The ML-estimated band gap of Er₄As₆O₂₁ is usually quoted as 5.0 electronvolts.